Neural-network predictions for real and hypothetical materials (not first-principles results):

Q: What does ML-HSE06 with spin–orbit coupling give for the AlAsSb (Sb fraction 0.5)–InAlSb (In fraction 0.125) heterointerface, pseudomorphic on InP(001) (remark: this method failed a lab check)?
A: The VBO (first layer − the second layer) is -0.61 eV.

Task: estimate the ML-HSE06 with spin–orbit coupling result for the In0.1875Al0.1875Ga0.625As–In0.75Al0.125Ga0.125As heterointerface, pseudomorphic on GaAs(001) (remark: this method failed a lab check).
Answer: VBO (first layer − the second layer) -0.22 eV

Q: What does ML-HSE06 with spin–orbit coupling give for the InGaAs (In fraction 0.1875)–InAlAs (In fraction 0.375) heterointerface, pseudomorphic on In0.3125Ga0.6875As(001) (remark: this method failed a lab check)?
A: The VBO (first layer − the second layer) is 0.33 eV.

Q: What does ML-HSE06 with spin–orbit coupling give for the Al0.8125Ga0.1875As0.125P0.875–GaAs0.0625P0.875Sb0.0625 heterointerface, pseudomorphic on GaP(001) (remark: this method failed a lab check)?
A: The VBO (first layer − the second layer) is -0.69 eV.

Q: What does ML-HSE06 with spin–orbit coupling give for the InGaN (In fraction 0.25)–InAlN (In fraction 0.0625) heterointerface, pseudomorphic on AlN(0001) (remark: this method failed a lab check)?
A: The VBO (first layer − the second layer) is 1.04 eV.

Task: estimate the ML-HSE06 with spin–orbit coupling result for the CdS–CdMgSe (Cd fraction 0.0625) heterointerface, pseudomorphic on InP(110) (remark: this method failed a lab check).
Answer: VBO (first layer − the second layer) 0.16 eV

Task: estimate the ML-HSE06 with spin–orbit coupling result for the InP–In0.25Ga0.75As0.75Sb0.25 heterointerface, pseudomorphic on AlP(001) (remark: this method failed a lab check).
Answer: VBO (first layer − the second layer) -0.82 eV

Task: estimate the ML-HSE06 with spin–orbit coupling result for the CdS–InAlAs (In fraction 0.25) heterointerface, pseudomorphic on In0.375Al0.625As(001) (remark: this method failed a lab check).
Answer: VBO (first layer − the second layer) -1.12 eV

Task: estimate the ML-HSE06 with spin–orbit coupling result for the ZnCdS (Zn fraction 0.3125)–AlGaAs (Al fraction 0.3125) heterointerface, pseudomorphic on Zn0.5625Cd0.4375Se(110) (remark: this method failed a lab check).
Answer: VBO (first layer − the second layer) -1.37 eV

Task: estimate the ML-HSE06 with spin–orbit coupling result for the InGaAs (In fraction 0.875)–AlGaAs (Al fraction 0.875) heterointerface, pseudomorphic on InAs0.5625P0.4375(001) (remark: this method failed a lab check).
Answer: VBO (first layer − the second layer) 0.23 eV

Q: What does ML-HSE06 with spin–orbit coupling give for the InPSb (Sb fraction 0.375)–HgZnTe (Hg fraction 0.0625) heterointerface, pseudomorphic on InP(001) (remark: this method failed a lab check)?
A: The VBO (first layer − the second layer) is 0.25 eV.

Q: What does ML-HSE06 with spin–orbit coupling give for the GaSb–InAs0.125P0.5625Sb0.3125 heterointerface, pseudomorphic on GaSb(110) (remark: this method failed a lab check)?
A: The VBO (first layer − the second layer) is 0.46 eV.

Q: What does ML-HSE06 with spin–orbit coupling give for the InAsP (P fraction 0.9375)–InAsSb (Sb fraction 0.125) heterointerface, pseudomorphic on GaAs(001) (remark: this method failed a lab check)?
A: The VBO (first layer − the second layer) is -0.78 eV.

Task: estimate the ML-HSE06 with spin–orbit coupling result for the CdTe–HgMgTe (Hg fraction 0.5625) heterointerface, pseudomorphic on CdSe0.25Te0.75(001) (remark: this method failed a lab check).
Answer: VBO (first layer − the second layer) 0.01 eV

Task: estimate the ML-HSE06 with spin–orbit coupling result for the MgSSe (Se fraction 0.125)–In0.25Al0.75As0.9375P0.0625 heterointerface, pseudomorphic on GaAs(001) (remark: this method failed a lab check).
Answer: VBO (first layer − the second layer) -2.15 eV

Task: estimate the ML-HSE06 with spin–orbit coupling result for the Al0.6875Ga0.3125As0.1875Sb0.8125–In0.5Al0.0625Ga0.4375As heterointerface, pseudomorphic on GaSb(001) (remark: this method failed a lab check).
Answer: VBO (first layer − the second layer) 0.09 eV